| Crystal | Method | Remark | Electron barrier [eV] |
|---|---|---|---|
| Cd(10-10)/BiOI monolayer | ML-r²SCAN+rVV10 with HSE06 band edges | this method failed a lab check | -0.42 |
| monolayer Sb2Te3 on MoSi2(110) | ML-r²SCAN+rVV10 with HSE06 band edges | this method failed a lab check | -0.24 |
| monolayer α-In2Se3 (tetrahedral In down) on Bi(01-12) | ML-r²SCAN+rVV10 with HSE06 band edges | this method failed a lab check | 0.29 |
| Rh(111)/WSe2 monolayer | ML-r²SCAN+rVV10 with HSE06 band edges | this method failed a lab check | 0.98 |
| Rh(111)/MoSi2N4 monolayer | ML-r²SCAN+rVV10 with HSE06 band edges | this method failed a lab check | 0.72 |
| Y(10-10)/BiOI monolayer | ML-r²SCAN+rVV10 with HSE06 band edges | this method failed a lab check | -0.72 |
| HfTe2/MoSSe monolayer (S side down) | ML-r²SCAN+rVV10 with HSE06 band edges | this method failed a lab check | 0.50 |
| Hf(0001)/ZrS3 monolayer | ML-r²SCAN+rVV10 with HSE06 band edges | this method failed a lab check | -0.02 |
| HfTe2/GeS monolayer | ML-r²SCAN+rVV10 with HSE06 band edges | this method failed a lab check | 1.72 |
| graphite/ZrS3 monolayer | ML-r²SCAN+rVV10 with HSE06 band edges | this method failed a lab check | 0.16 |
| RuAl(110)/HfSe2 monolayer | ML-r²SCAN+rVV10 with HSE06 band edges | this method failed a lab check | 0.29 |
| TaS2/HfSe2 monolayer | ML-r²SCAN+rVV10 with HSE06 band edges | this method failed a lab check | 1.14 |
| Td-MoTe2/MoSi2N4 monolayer | ML-r²SCAN+rVV10 with HSE06 band edges | this method failed a lab check | 1.03 |
| Sb(01-12)/phosphorene monolayer | ML-r²SCAN+rVV10 with HSE06 band edges | this method failed a lab check | 0.50 |
| TaN(110)/SnO monolayer | ML-r²SCAN+rVV10 with HSE06 band edges | this method failed a lab check | 1.80 |
| ZrSiS/GeS monolayer | ML-r²SCAN+rVV10 with HSE06 band edges | this method failed a lab check | 1.60 |
| Os(0001)/ZrSe2 monolayer | ML-r²SCAN+rVV10 with HSE06 band edges | this method failed a lab check | 0.39 |
| monolayer WSSe (S side down) on Y(0001) | ML-r²SCAN+rVV10 with HSE06 band edges | this method failed a lab check | 0.61 |
| Pd(111)/WSSe monolayer (Se side down) | ML-r²SCAN+rVV10 with HSE06 band edges | this method failed a lab check | 1.27 |
| ZrSiS/h-BN monolayer | ML-r²SCAN+rVV10 with HSE06 band edges | this method failed a lab check | 3.70 |
| Fe(110)/InSe monolayer | ML-r²SCAN+rVV10 with HSE06 band edges | this method failed a lab check | 0.65 |
| monolayer PdSe2 on Ir(100) | ML-r²SCAN+rVV10 with HSE06 band edges | this method failed a lab check | 1.02 |
| monolayer SnS on Pd(110) | ML-r²SCAN+rVV10 with HSE06 band edges | this method failed a lab check | 0.95 |
| monolayer ZrS3 on Nb(100) | ML-r²SCAN+rVV10 with HSE06 band edges | this method failed a lab check | -0.03 |